# Machine-learning estimates for real and hypothetical materials (not simulated directly)

ML-r2SCAN meta-GGA run on NbPd12Au3 (P4/mmm, #123) finished: plasma frequency = 3.7 eV